# Machine-learning estimates (not simulated directly)

monolayer WSi2N4/Pd(100) interface by ML-r²SCAN+rVV10 with HSE06 band edges (remark: this method failed a lab check) -> Schottky barrier Φn 1.1 eV
orthorhombic InPd3As3 (Pmn21, #31) by ML-r²SCAN+rVV10 -> compression modulus 116 GPa
Pt2Sn (Cmc21) by ML-DFT (LDA) -> estimated VBM–CBM gap 0.0 eV
monoclinic ZnPd2Ca2 (C2/c, #15) by ML-DFT-r2SCAN -> compression modulus 65 GPa
melt-quenched amorphous Hf0.59Ge0.41Ox by ML-DFT-r2SCAN (remark: a learned potential made the glass) -> static dielectric constant 14
monoclinic InAgGeW2O9 (P2/c, #13) by ML-r²SCAN+rVV10, averaged at 300 K -> average hole effective mass 4 m0
amorphous SiZrMgON (31.2 at.% Si, 4.9 at.% Zr, 1.5 at.% Mg, 39.9 at.% O and 22.5 at.% N) by ML-r²SCAN with HSE06's shift (remark: a learned potential made the glass; this method failed a lab check) -> estimated Tauc bandgap Eg 4.1 eV
N-terminated Ta2N(11−21) covered by Ga(010) by ML-r²SCAN+rVV10 (remark: this method failed a lab check) -> W_sep 1.8 J m-2